Calculated results with some random noise added

approximate HSE06 run on monoclinic HfO2 (space group P21/c), V_Hf vacancy beside zirconium substituting for hafnium (remark: the host may rearrange around Zr_Hf–v_Hf(0); the host may rearrange around v_Hf(0)) finished: E_B (neutral) = -0.44 eV